Surrogate-model predictions

A nearest-neighbor pair of an O interstitial and an extra, interstitial K atom in diamond-cubic Ge (Fd-3m) was studied in ML-estimated HSE06, where its binding energy for all-neutral constituents equals 0.39 eV. Within surrogate HSE06, the C-on-N substitution as a nearest neighbour of I occupying one N site in wurtzite GaN is found to have a binding energy (positive if they attract) (C_N(0) + I_N(+2) → C_N–I_N(+2)) of 0.45 eV.